Rough figures, taken from calculations and perturbed at random

monoclinic HfO2 (P21/c), interstitial N atom directly beside F substituting for O / approximate HSE06 (remark: F_O–N_i can rearrange into a lower defect) / E(+3/+2) − E_VBM: 1.82 eV
β-Ga2O3, Cl substituting for O immediately neighbouring a single S atom replacing O / approximate HSE06 / ε(+3/+1) above the valence band maximum: 1.09 eV